Estimates for ideal, clean interfaces

At the ML-predicted r2SCAN+rVV10 level, orthorhombic perovskite CaMnO$_3$ (010) deposited on α-Li$_3$N (10-10) shows a separation work of 2.88 J m⁻².